Machine-learning estimates, not calculations

Task: estimate the ML-predicted HSE06 result for the O(Hf)–V(Hf) pair in monoclinic HfO2 (P2_1/c) (remark: shallow levels aren't counted).
Answer: (4-/5-) defect level above the top of the valence band 4.11 eV